Machine-learning estimates for real and hypothetical materials.

Compound & Theory & Remark & Young's modulus E [GPa] \\
\hline
glassy Hf$_{0.64}$P$_{0.21}$Ca$_{0.15}$O$_{1.96}$ & ML-r2SCAN+rVV10 & a learned potential made the glass & 104 \\
glassy Al$_{0.7}$Ca$_{0.17}$Si$_{0.13}$O$_{1.48}$ & ML-r2SCAN+rVV10 & a learned potential made the glass & 113 \\
glassy Ge$_{0.44}$In$_{0.22}$Te$_{0.22}$P$_{0.12}$ & ML-r2SCAN+rVV10 & a learned potential made the glass & 48.6 \\
glassy S$_{0.67}$Te$_{0.2}$Ge$_{0.13}$ & ML-r2SCAN+rVV10 & a learned potential made the glass & 13.7 \\
melt-quenched amorphous Co$_{0.57}$Si$_{0.2}$Cu$_{0.15}$B$_{0.08}$ & ML-r2SCAN meta-GGA & a learned potential made the glass; the modulus is about 15% above a fully relaxed glass's & 160 \\
amorphous Si59Al41 oxynitride with 45% N & ML-r2SCAN+rVV10 & a learned potential made the glass & 171 \\
amorphous Al83Zr11Cr6 oxide & ML-r2SCAN+rVV10 & a learned potential made the glass & 154 \\
glassy silicon boron oxynitride (Si$_{0.81}$B$_{0.19}$O$_{1.075}$N$_{0.554}$) & ML-r2SCAN+rVV10 & a learned potential made the glass & 107 \\